formula	space group	functional	result
LaSi₂Sn₄	Immm, orthorhombic	ML-r²SCAN	imaginary dielectric function ε_2(633 nm) 28.1
Si₂SnV₅	I4/mmm, tetragonal	ML-r²SCAN	DOS at the Fermi level 0.599 per eV per atom